Values estimated by a neural network for known or invented materials (not calculations)

BiMgFe2 (Pccm) / ML-r2SCAN / Drude plasma frequency 3.1 eV
Mg4InAu4 (I4/m) / ML-r2SCAN / Drude plasma frequency 6.4 eV
HoTi3Sn (I4/mmm) / ML-r2SCAN / Drude plasma frequency 1.9 eV
LaIrGe2 (Cmcm) / ML-r2SCAN / Drude plasma frequency 4.5 eV
In4Ga2Ge3Pt4Rh2 (P-3m1) / ML-r2SCAN / Drude plasma frequency 5.2 eV
MgCoPd6 (P4/mmm) / ML-r2SCAN / Drude plasma frequency 5.0 eV
Pt5SnBi (P-62m) / ML-r2SCAN / Drude plasma frequency 3.9 eV
ThGeS (I4/mmm) / an ML model of the bands' velocities (r2SCAN, with PBEsol's spin-orbit correction) / r2SCAN plasma frequency 3.8 eV
Zr2MnV16W6 (P3m1) / ML-r2SCAN / Drude plasma frequency 2.4 eV
Sc3In2GaNiRu2 (C2/m) / ML-r2SCAN / Drude plasma frequency 2.9 eV
HfVCr (P1) / ML-r2SCAN / Drude plasma frequency 1.7 eV
NdY3AlCo5 (Cm) / ML-r2SCAN / Drude plasma frequency 1.8 eV
TaTiZn4 (F-43m) / ML-r2SCAN / Drude plasma frequency 3.4 eV
Y5RhZn4 (P1) / ML-r2SCAN / Drude plasma frequency 2.8 eV
MgIr4Al5 (P4/mmm) / ML-r2SCAN / Drude plasma frequency 4.0 eV
LaIr4Sb12 (Im-3) / ML-r2SCAN, from the Fermi surface / directionally averaged Drude plasma energy 2.1 eV
OsVW14 (Cmmm) / ML-r2SCAN / Drude plasma frequency 6.0 eV
Ag6NiH12 (P63/m) / ML-r2SCAN+U / Drude plasma frequency 3.7 eV
Pd4Al4In (P63/mmc) / ML-r2SCAN / Drude plasma frequency 5.9 eV
Ba6CaAlGa9Pt4 (I4/mmm) / ML-r2SCAN / Drude plasma frequency 2.5 eV
La2PtZn4Ge3 (P-4m2) / ML-r2SCAN / Drude plasma frequency 3.3 eV
AuMo6S8 (R-3) / ML-r2SCAN / Drude plasma frequency 1.6 eV
Sc2ZrIn (Fm-3m) / ML-r2SCAN / Drude plasma frequency 3.0 eV
ZnSi2 (P-3m1) / ML-r2SCAN, from the Fermi surface / directionally averaged Drude plasma energy 7.4 eV